Machine-learning estimates, not calculations

I-42d AgInTe2(110) on R-3m RbLaS2(10-14); ML-r²SCAN+rVV10; work of separation 0.45 J/m²
tetragonal CdZnTe$_2$ (001) [zincblende (100)]/tetragonal K$_2$HgO$_2$ (001); ML-r²SCAN+rVV10; work of separation 0.32 J/m²
P63/mmc NbSe2(0001) on P42/ncm AuI(001); ML-r²SCAN+rVV10 (remark: this method failed a lab check: work of separation); work of separation 0.27 J/m²
cubic Al (100)/tetragonal Nb$_4$O$_5$ (100); ML-r²SCAN+rVV10; work of separation 2.77 J/m²